Neural-network predictions for possibly hypothetical materials:

Q: What does ML-r²SCAN give for an isolated Zr impurity in bcc wolfram?
A: The E_sol relative to the pure solute element is 0.12 eV.

Task: estimate the ML-r²SCAN result for the AlGaN2(10-10)–TaS2 interface.
Answer: specific interfacial energy 1.40 J/m2